Properties predicted by machine learning for known or invented materials (not simulated directly).

Q: What does ML-r²SCAN+rVV10 give for Er6HgBr10 (P-1) (at 300 K)?
A: The lattice thermal conductivity is 0.83 W/(m K).

Task: estimate the ML-r²SCAN+U result for Sr4La2W3N12 (P21/c) (at 300 K).
Answer: lattice thermal conductivity 1.84 W/(m K)

Q: What does ML-r²SCAN+rVV10 give for Sr4ZnCdSb2As2 (Imm2, orthorhombic) (absolute temperature 300 K)?
A: The lattice thermal conductivity is 1.57 W/(m K).

Q: What does ML-r²SCAN+U give for SrCdTi2O6 (C2/c, monoclinic) (absolute temperature 300 K)?
A: The lattice thermal conductivity is 3.22 W/(m K).

Task: estimate the ML-r²SCAN+U result for C8H12Cl2N6O4 (C2/c) (at 300 K).
Answer: lattice thermal conductivity 1.97 W/(m K)

Q: What does ML-r²SCAN+U give for BaIn2O4 (Pm, monoclinic) (absolute temperature 300 K)?
A: The lattice thermal conductivity is 4.1 W/(m K).

Q: What does ML-r²SCAN+U give for C11H12N2OS (P-1, triclinic) (absolute temperature 300 K)?
A: The lattice thermal conductivity is 1.85 W/(m K).

Task: estimate the ML-r²SCAN+rVV10 result for SrGaAlS4 (P4/nbm, tetragonal) (absolute temperature 300 K).
Answer: lattice thermal conductivity 4.2 W/(m K)

Task: estimate the ML-r²SCAN result for Ba2Ca4Mg2SiSn3Te16 (P-3m1, trigonal) (absolute temperature 300 K).
Answer: lattice thermal conductivity 0.60 W/(m K)

Task: estimate the ML-r²SCAN result for MgNb6O16 (P1) (at 300 K).
Answer: lattice thermal conductivity 3.32 W/(m K)

Task: estimate the ML-r²SCAN+rVV10 result for CaBAsS4 (Pnma, orthorhombic) (absolute temperature 300 K).
Answer: lattice thermal conductivity 1.95 W/(m K)

Task: estimate the ML-r²SCAN result for Li4In3RhO8 (R-3m, rhombohedral) (absolute temperature 300 K).
Answer: lattice thermal conductivity 3.03 W/(m K)

Task: estimate the ML-r²SCAN result for Sr3Zr2SiO9 (P-3m1) (at 300 K).
Answer: lattice thermal conductivity 4.3 W/(m K)

Task: estimate the ML-r²SCAN+rVV10 result for Cs2TiP2 (Ibam, orthorhombic) (absolute temperature 300 K).
Answer: lattice thermal conductivity 1.82 W/(m K)

Q: What does ML-r²SCAN give for Ba2Sb2O5 (Pnma, orthorhombic) (absolute temperature 300 K)?
A: The lattice thermal conductivity is 1.80 W/(m K).

Q: What does ML-r²SCAN give for LaMg2CdP3 (P6_3/mmc, hexagonal) (absolute temperature 300 K)?
A: The lattice thermal conductivity is 6.5 W/(m K).